Output of a DFT surrogate for real and hypothetical materials:

ML-r2SCAN with HSE06 band edges predicts that a C_{O} center in ordered Mg0.2Zn0.8O (P3m1, trigonal) (remark: further charges may be stable) has an ε(0/1-) − E_v of 2.27 eV.

ML-DFT-PBEsol predicts that Fe2Th3Y5Si6Ge4 (P6_3mc, hexagonal) has an estimated band-gap energy of 0.00 eV.

ML-r2SCAN with HSE06 band edges predicts that interstitial O in Co4B6O15 (R3) (remark: further charges may be stable) has an ε(1+/0) − E_v of 1.06 eV.

ML-DFT-r2SCAN gives the TiB2/Ga2AsSb(001) contact an interfacial energy of 2.28 J m-2.